Values estimated by a neural network for materials that may not exist

When the neutral Zn vacancy in rhombohedral ZnPd3O7 (space group R-3) (Zn-rich growth conditions) is calculated with ML-r2SCAN+rVV10, the formation enthalpy is 5.76 eV.
When the (311) surface of TlCdHfF7 (space group Cmcm) (from the bulk band edges) is calculated with ML-HSE06, the valence band maximum below the vacuum level is 9.08 eV.